# Surrogate-model predictions for real and hypothetical materials

Task: estimate the ML-r²SCAN result for amorphous Co-W-Zr (17 at.% W and 11 at.% Zr, balance Co) (remark: a learned potential made the glass).
Answer: mass density 10.8 g cm⁻³

Q: What does ML-HSE06 with spin–orbit coupling give for the Al₀.₈₇₅Ga₀.₁₂₅As₀.₆₂₅P₀.₃₇₅/GaAs₁₋ₓPₓ (x = 0.125) heterojunction on Ge₀.₉₆₈₇₅Sn₀.₀₃₁₂₅(110) (remark: this method failed a lab check)?
A: The valence band offset E_v(Al₀.₈₇₅Ga₀.₁₂₅As₀.₆₂₅P₀.₃₇₅) − E_v(GaAs₀.₈₇₅P₀.₁₂₅) is -0.6 eV.

Task: estimate the ML model of a learned potential result for amorphous SiSrON (25.9 at.% Si, 12.2 at.% Sr, 57.5 at.% O and 4.3 at.% N).
Answer: mass density 3.1 g cm⁻³

Task: estimate the ML-r²SCAN result for amorphous silicon aluminum yttrium oxide (Si₀.₇₁Al₀.₂Y₀.₀₉O₁.₈₅₅) (remark: a learned potential made the glass).
Answer: estimated E_g including tail states 4.8 eV

Q: What does ML-GGA-PBEsol give for As10 Ca5 Cu4 Pd6 (space group I4mm)?
A: The ρ(300 K) is 45 μΩ cm.

Q: What does ML-r2SCAN+rVV10 give for Sc3As4 (space group P-1)?
A: The estimated band gap is 0.0 eV.

Task: estimate the ML-r2SCAN+rVV10 on a learned potential's paths result for tellurium vacancy hopping in indium hafnium telluride InHfTe₂ (space group P-3m1) (path: the easiest).
Answer: migration energy ΔE_m 1.2 eV

Task: estimate the ML-r2SCAN+rVV10 with HSE06 band edges result for the Cu(111)/lithiophosphate-type Li₃PO₄(010) interface.
Answer: barrier height Φ_Bn 4.4 eV

Task: estimate the ML-HSE06 with spin–orbit coupling result for Ca1 Mn1 S4 Si1 (space group Ama2).
Answer: average electron effective mass 1.4 m₀

Task: estimate the ML-r²SCAN result for the Ti-Nb compound TiNb (space group P2₁/m).
Answer: estimated band gap 0.0 eV

Task: estimate the ML-r2SCAN+rVV10 with HSE06 band edges result for Fm-3m SrO(100) on top of Fd-3m Si(100), fit 2.
Answer: valence band offset E_v(SrO) − E_v(Si) -3.0 eV

Task: estimate the ML model of a learned potential result for a-SrO–SiO2–Ta2O5 (43.4 mol% SrO, 42.3 mol% SiO2, 14.3 mol% Ta2O5).
Answer: mass density 4.7 g cm⁻³

Q: What does ML-HSE06 with spin–orbit coupling give for In0.5625Ga0.4375As/In0.5Al0.5As on GaP0.25Sb0.75(110) (remark: this method failed a lab check)?
A: The valence band offset E_v(In₀.₅₆₂₅Ga₀.₄₃₇₅As) − E_v(In₀.₅Al₀.₅As) is 0.3 eV.

Task: estimate the ML-r2SCAN+rVV10 result for the indium iridium sulfide In₇Ir₉S₂₄ (space group C2/m).
Answer: K_0 95 GPa

Task: estimate the ML-r²SCAN result for Al1 Ge1 Li1 O4 (space group P4₁22) (remark: without LO-TO splitting).
Answer: highest optical phonon frequency at Γ 813 cm-1

Q: What does ML-GGA-PBEsol give for NbTe4 (space group P4/mcc)?
A: The K_0 is 43 GPa.